Estimated by a model fitted to DFT

| compound | system | functional | remark | result |
|---|---|---|---|---|
| crystalline InGaZnO4, with Ga and Zn ordered in rows | Al on the Ga site next to substitutional S on the O sublattice | ML-estimated HSE06 | shallow levels aren't counted | transition level above valence band (+2/0) 1.16 eV |
| β-Ga2O3 | Mn_Ga-Zr_Ga pair | ML-HSE06 | shallow levels aren't counted | (+2/+1) level measured from the valence band maximum 1.32 eV |